TaRh2 (space group #229) by ML-r2SCAN -> room-temperature resistivity 43.1 μΩ cm
Hf2AgN (space group #63) by ML-r2SCAN -> room-temperature resistivity 41.8 μΩ cm
NiPd5 (space group #187) by ML-r2SCAN -> room-temperature resistivity 8.9 μΩ cm
SnP3 (space group #166) by ML-PBEsol + spin-orbit coupling -> room-temperature resistivity 27.8 μΩ cm
YPtSi (space group Pnma) by ML-r2SCAN -> room-temperature resistivity 34.5 μΩ cm
V5Mn4Ir (space group #123) by ML-PBEsol + spin-orbit coupling -> room-temperature resistivity 22.7 μΩ cm
SbNiAl (space group #206) by ML-PBEsol + spin-orbit coupling -> room-temperature resistivity 24.5 μΩ cm
NbPd5Zn (space group #123) by ML-PBEsol + spin-orbit coupling -> room-temperature resistivity 17.5 μΩ cm
Sc3ZrV4 (space group #129) by ML-PBEsol -> room-temperature resistivity 128 μΩ cm
AgPdSb (space group F-43m) by ML-r2SCAN -> room-temperature resistivity 13.3 μΩ cm
CaYSi5 (space group P63/m) by ML-r2SCAN -> room-temperature resistivity 40.1 μΩ cm
Mg6ZrNb2Zn3 (space group #83) by ML-r2SCAN -> room-temperature resistivity 36.3 μΩ cm
SrFe31 (space group #47) by ML-PBEsol -> room-temperature resistivity 27.3 μΩ cm
Nd3In4Ge (space group Pmn21) by ML-r2SCAN -> room-temperature resistivity 91 μΩ cm
Hf7VC2N3 (space group #146) by ML-r2SCAN -> room-temperature resistivity 70 μΩ cm
InTi2Al3 (space group P6/mmm) by ML-PBEsol -> room-temperature resistivity 30.1 μΩ cm